Estimated by a model fitted to DFT

1. CoAl(110)/YB<sub>2</sub>(10−11) (aluminium diboride type) interface: estimated r2SCAN+rVV10 (remark: this method has passed no lab check, and failed one on pairs that react) work of separation 3.03 J/m²
2. LuRh<sub>2</sub>(111) grown on Au(100): estimated r2SCAN+rVV10 work of separation 3.47 J/m²
3. I4/mmm Ca4As2O(001) on I4/mmm Ca4Sb2O(001): estimated r2SCAN+rVV10 work of separation 1.26 J/m²
4. LiTl(100) grown on Sc<sub>4</sub>C<sub>3</sub>(110): estimated r2SCAN+rVV10 (remark: this method failed a lab check: work of separation) work of separation 1.63 J/m²
5. ScS(100) grown on TaN(10-10) (P-6m2): estimated r2SCAN+rVV10 work of separation 1.9 J/m²
6. BaMoO<sub>3</sub>(110) grown on CuScO<sub>2</sub>(10-10): estimated r2SCAN+rVV10 (remark: this method failed a lab check: work of separation) work of separation 1.22 J/m²
7. CuMnAs(100) grown on Nb<sub>21</sub>S<sub>8</sub>(110): estimated r2SCAN+rVV10 work of separation 2.9 J/m²
8. Ti<sub>3</sub>AlN(100) grown on PbS(100): estimated r2SCAN+rVV10 (remark: this method failed a lab check: work of separation) work of separation 2.05 J/m²
9. Ti<sub>3</sub>SiC<sub>2</sub>(0001) grown on ErMg(110): estimated r2SCAN+rVV10 work of separation 3.49 J/m²
10. monoclinic MoTe<sub>2</sub>(001) grown on Cu<sub>2</sub>GeTe<sub>3</sub>(121): estimated r2SCAN+rVV10 work of separation 0.24 J/m²
11. NiSi(011) grown on Nb<sub>2</sub>C(100): estimated r2SCAN+rVV10 work of separation 4.67 J/m²
12. NdZn(111) grown on Cu(111): estimated r2SCAN+rVV10 work of separation 2.56 J/m²
13. CaPtF<sub>6</sub>(01-12) grown on CdF<sub>2</sub>(111): estimated r2SCAN+rVV10 work of separation 0.57 J/m²
14. P63/mmc Ti2InN(0001) on R-3m KNdS2(0001): estimated r2SCAN+rVV10 (remark: this method failed a lab check: work of separation) work of separation 0.54 J/m²
15. TaP(001) grown on BaSnO<sub>3</sub>(100): estimated r2SCAN+rVV10 (remark: this method failed a lab check: work of separation) work of separation 3.62 J/m²
16. Sb(0001)/ZnF<sub>2</sub>(100) (rutile type) interface: estimated r2SCAN+rVV10 (remark: this method has passed no lab check, and failed one on pairs that react) work of separation 0.27 J/m²